# Machine-learning estimates for known or invented materials (not simulated directly)

According to ML-r²SCAN, orthorhombic CsKCo3Cu3 (space group Imm2) has a formation energy of 0.3 eV/atom. At the ML-r²SCAN level, monoclinic CsNi3TiTe4 (space group P21/m) shows a formation energy of -0.6 eV/atom. According to ML-r²SCAN, tetragonal Pd2V3Mo2 (space group I4/mmm) has a formation energy of -0.2 eV/atom. According to ML-r²SCAN+rVV10, tetragonal RbAmTe4 (space group P4/nbm) has a formation energy of -1.0 eV/atom. At the ML-r²SCAN level, orthorhombic Ti3SiC2 (space group Pccn) shows a formation energy of -0.9 eV/atom. At the ML-r²SCAN level, triclinic CeSi7GeP2Os5 (space group P-1) shows a formation energy of -0.5 eV/atom. According to ML-r²SCAN, RbB2BiAl2Ti2Se12 (space group Cm) has a formation energy of -0.9 eV/atom. At the ML-r²SCAN level, Pr3MgZn3Fe3C8 (space group P3m1) shows a formation energy of -0.1 eV/atom.